BaLaCoNbO6 in #1 by ML-HSE -> estimated band gap 3.70 eV
ScCo/Si(111) interface by ML-r²SCAN with HSE06 band edges (remark: this method failed a lab check) -> electron barrier 0.20 eV
amorphous Si46K45Sb9 oxide by ML-r²SCAN+rVV10 (remark: a learned potential made the glass) -> formation energy -2.61 eV/atom
Al(001) in contact with MoC(10−11) by ML-r²SCAN+rVV10 (remark: this method failed a lab check) -> work of separation 3.31 J/m²
ZrAuIn in #62, Au_In–In_Au double antisite, charge: 0 by ML-r²SCAN -> energy to exchange two nearby atoms 0.84 eV
BiPd4 in #229, (110) face by ML-r²SCAN -> work function 4.53 eV
Sr3P2S8 in #164 by ML-HSE -> estimated band gap 2.74 eV
Rh7Al3 in #12, (20-1) face by ML-r²SCAN -> work function 4.75 eV
SrB2 in P6/mmm, neutral B vacancy, B-rich by ML-r²SCAN -> formation energy 1.18 eV
Ag3Au2Zn in #65 by ML-r²SCAN -> bulk modulus 120 GPa
amorphous SiO2–HfO2 dielectric stack incorporating a layer of U–Pr–O with cation fractions of 75% U and 25% Pr by ML-r²SCAN (remark: a learned potential made the glass; this method failed a lab check; the HfO2 is largely crystalline) -> threshold shift -0.248 V
Ag2BeSnS4 in I-42m by ML-HSE06 with spin-orbit coupling where it matters, averaged at 300 K, over all directions -> mean hole mass in HSE06 0.83 mₑ